{"compound": "amorphous In48Ge33La10Sn9 oxide", "method": "ML-r²SCAN", "remark": "a learned potential made the glass", "static dielectric constant": 14.3}
{"compound": "amorphous tantalum zirconium germanium barium oxide (Zr/(Ta+Zr+Ge+Ba) = 0.13, Ge/(Ta+Zr+Ge+Ba) = 0.13, Ba/(Ta+Zr+Ge+Ba) = 0.12)", "method": "ML-r²SCAN", "remark": "a learned potential made the glass", "static dielectric constant": 16.7}